{"formula": "amorphous Al0.8B0.2O0.6As0.6 on GaN", "xc": "ML-r2SCAN with hybrid band edges", "remark": "a learned potential made the glass; this method failed a lab check", "conduction band offset (insulator relative to the semiconductor) [eV]": 1.83}
{"formula": "Al0.9La0.1O0.91N0.39 on MoTe2 monolayer", "xc": "ML-r2SCAN with hybrid band edges", "remark": "a learned potential made the glass; this method failed a lab check", "conduction band offset (insulator relative to the semiconductor) [eV]": 1.68}